Estimates, from a fitted model

Table. ML-estimated band gap [eV].
GeTe0.2O0.8: 1.40
Pb0.2Sn0.6Se0.4Te0.8: 0.34
Sr1.2Ba0.8ZnMoO6: 2.70
Ge0.17TeMg0.83: 1.85
Co2Gd2TeS4: 0.85
As0.8P0.2: 0.36
Ag2CoGaF2.8I4.2: 2.54
Mo0.97W0.03S0.28Se1.72: 1.61
CuC32Cl16O8: 2.10
Sn3PS4F3: 2.86
LaYbV2S8: 1.20
BrNO2: 3.05
Cs0.94Na0.06O2: 2.02
ScKCs2Cl6: 5.57
RuOsNa4O6: 0.31
Rb2ReBr6: 2.01